Rough figures, taken from calculations and perturbed at random

formula	symmetry	system	method	remark	result
4H-silicon carbide	#186	complex formed by a H interstitial defect and a Ge-on-Si substitution	approximate HSE	-	E(+/−) - E_VBM 1.82 eV
HfO2	Pca21	C on O's site next to N on O's site	approximate HSE	-	E_b (Fermi level in the middle of the gap, > 0 is attractive) 2.35 eV
beta-gallium oxide	#12	complex formed by a vacancy on the Ga sublattice and an In-on-Ga substitution	approximate HSE	In_Ga–v_Ga can rearrange into a lower defect; the host may rearrange around v_Ga(-2); v_Ga can rearrange into a lower defect	E_b (Fermi level in the middle of the gap, > 0 is attractive) 0.52 eV